Task: estimate the ML-DFT (r2SCAN) result for Mn and Ti on each other's sites in Ti2MnN [P63/mmc] (charge: 0).
Answer: antisite pair formation energy (nearby sites) 1.35 eV

Task: estimate the ML-r2SCAN+rVV10 with HSE06 band edges result for Cu(111) on YF3(001) (β-YF3 structure).
Answer: n-type SBH 4.50 eV

Task: estimate the ML-r2SCAN+rVV10 with HSE06 band edges result for the point defect P_Te in orthorhombic ZnIn2P2Te [Imm2] (remark: further charges may be stable).
Answer: (1+/0) CTL above the VBM 0.01 eV

Task: estimate the ML-r2SCAN+rVV10 with HSE06 band edges result for BeSe(111)A/SiTe2(01-11) [P3221], coincidence cell 4.
Answer: band offset VBM(BeSe) − VBM(SiTe2) -0.50 eV

Q: What does ML-r2SCAN+rVV10 give for Ag(001)/ScPO4(100) (remark: this method failed a lab check)?
A: The interface separation energy is 0.56 J/m².

Q: What does ML-r2SCAN+rVV10 give for orthorhombic Ti5Tl2V3Se8 [Pmm2]?
A: The bulk modulus K is 69 GPa.

Task: estimate the ML-r2SCAN+rVV10 with HSE06 band edges result for RbAgO(110)/triclinic HfZrO4(001) [baddeleyite (001)].
Answer: band offset VBM(RbAgO) − VBM(HfZrO4) 0.63 eV

Task: estimate the ML-hybrid DFT (HSE06) result for the point defect Pt_i in orthorhombic Li2PtSe2 [Cmc21] (remark: further charges may be stable).
Answer: (1+/0) CTL above the VBM 0.63 eV